Learned estimates of DFT results for possibly hypothetical materials (not calculations)

MgTe0.1875Se0.8125/Zn0.8125Hg0.1875Te heterojunction, pseudomorphic on GaSb(001)
functional: ML-HSE06 with spin–orbit coupling
remark: this method failed a lab check
valence band offset (first layer relative to the second layer): -1.38 eV

Ga0.625Al0.375As/Al0.8125Ga0.1875As0.3125Sb0.6875 heterojunction, pseudomorphic on InP(001)
functional: ML-HSE06 with spin–orbit coupling
remark: this method failed a lab check
valence band offset (first layer relative to the second layer): -0.30 eV